Output of a DFT surrogate for known or invented materials

[ML-r2SCAN+rVV10 with HSE06 band edges] film of tetragonal Ta2Ni(101) on SiO2(001) [I-42d] (remark: this method failed a lab check): Schottky barrier Φn = 2.92 eV